## Zn3Cu3Ni13Ge4Rh5 (P4/mmm)
ML-r2SCAN meta-GGA results
longitudinal sound velocity: 5.60 km/s

## Y5N3Ga2 (I2_13)
ML-r2SCAN meta-GGA results
longitudinal sound velocity: 5.81 km/s

## YNO4 (I-42m)
ML-r2SCAN meta-GGA results
longitudinal sound velocity: 6.29 km/s

## C24Cl38Ge2 (P-1)
ML-r²SCAN+rVV10 results
longitudinal sound velocity: 2.78 km/s

## La4O3 (P-4n2)
ML-r²SCAN+rVV10 results
longitudinal sound velocity: 4.23 km/s

## Sc2TlS4 (C2/m)
ML-r2SCAN meta-GGA results
longitudinal sound velocity: 4.18 km/s

## MnCaP3O9 (P2_12_12_1)
ML-r²SCAN+U results
longitudinal sound velocity: 6.29 km/s

## AgRb6Se2F18 (Fm-3m)
ML-r2SCAN meta-GGA results
longitudinal sound velocity: 3.24 km/s

## Hg5Ga2Ge2Se10 (P2_12_12_1)
ML-r²SCAN+rVV10 results
longitudinal sound velocity: 2.72 km/s

## Ni6InMg7Ca4 (R3m)
ML-r2SCAN meta-GGA results
longitudinal sound velocity: 4.82 km/s

## Mn3ThO2 (P6/mmm)
ML-r2SCAN meta-GGA results
longitudinal sound velocity: 4.85 km/s

## RhGeS (P21)
ML-r2SCAN meta-GGA results
longitudinal sound velocity: 6.11 km/s

## Bi6ZrO8(BrO4)2 (C2)
ML-r2SCAN meta-GGA results
longitudinal sound velocity: 3.57 km/s

## Al3ZnTi6 (P2_1/m)
ML-r2SCAN meta-GGA results
longitudinal sound velocity: 6.66 km/s

## NaLa4Te2Se (P2/m)
ML-r²SCAN+rVV10 results
longitudinal sound velocity: 3.69 km/s

## Sr2RuAgN (P4/mmm)
ML-r²SCAN+rVV10 results
longitudinal sound velocity: 4.48 km/s

## GaAlSe3 (P2_1/m)
ML-r²SCAN+rVV10 results
longitudinal sound velocity: 3.40 km/s

## Fe2Bi4O11 (P-1)
ML-r2SCAN meta-GGA results
longitudinal sound velocity: 4.68 km/s

## Ga3Li13 (Fd-3m)
ML-r2SCAN meta-GGA results
longitudinal sound velocity: 5.07 km/s

## Ge31As12 (R32)
ML-r2SCAN meta-GGA results
longitudinal sound velocity: 4.34 km/s

## MgRuFeV (F-43m)
ML-r2SCAN meta-GGA results
longitudinal sound velocity: 5.68 km/s

## Ge4SO3 (C2/c)
ML-r²SCAN+U results
longitudinal sound velocity: 3.24 km/s

## SrAgZn (Pnma)
ML-r2SCAN meta-GGA results
longitudinal sound velocity: 3.26 km/s

## CsSH (I4/m)
ML-r²SCAN+rVV10 results
longitudinal sound velocity: 3.00 km/s